Estimates for ideal, clean interfaces

## film of orthorhombic CrB(010) on orthorhombic SrH2(100)
ML-predicted r²SCAN+rVV10 results
remark: this method failed a lab check: work of separation
ideal work of separation: 1.89 J/m²

## Pnma TiSi(210) on Cmm2 V2MoO8(010)
ML-predicted r²SCAN+rVV10 results
remark: this method failed a lab check: work of separation
ideal work of separation: 2.07 J/m²

## film of hexagonal V2AlC(0001) on tetragonal K2PtCl4(001)
ML-predicted r²SCAN+rVV10 results
remark: this method failed a lab check: work of separation
ideal work of separation: 0.31 J/m²

## film of cubic Li2O(111) on rhombohedral Ba3As2O8(01-15)
ML-predicted r²SCAN+rVV10 results
ideal work of separation: 0.62 J/m²

## interface between V(110) and In2O3(0001) (corundum type)
ML-predicted r²SCAN+rVV10 results
remark: this method failed a lab check: a work of adhesion's change between two substrates
ideal work of separation: 4.58 J/m²

## film of cubic Li(100) on cubic Lu2Ti2O7(110)
ML-predicted r²SCAN+rVV10 results
remark: this method failed a lab check: work of separation
ideal work of separation: 1.4 J/m²

## film of cubic ScPt3(100) on tetragonal CuInSe2(110)
ML-predicted r²SCAN+rVV10 results
remark: this method failed a lab check: work of separation
ideal work of separation: 1.92 J/m²

## film of cubic YPd3(111) on hexagonal TaGe2(0001)
ML-predicted r²SCAN+rVV10 results
ideal work of separation: 3.12 J/m²